Estimates, from a fitted model

For each compound: ML-estimated Debye temperature [kelvin]; ML-estimated bulk modulus [gigapascals]
SRuZn$_{2}$ is 300 110
PrAl2Si2 is 370 80
ScGeN is 480 130
Dy4TlFeO6F3 is 330 120
LaSr$_{0.16}$Ba$_{0.84}$NiO$_{4}$ (I4/mmm) is 360 120
KNi$_{2}$S$_{3}$ is 250 35
Ga3As is 270 53
CePdGe$_{3}$ is 260 90